Machine-learning estimates, not calculations

{"formula": "ferroelectric orthorhombic HfO2", "case": "pair made of calcium replacing hafnium and lutetium replacing hafnium", "xc": "surrogate HSE06", "remark": "shallow levels aren't counted", "(+/0) charge transition level above the VBM [eV]": 0.61}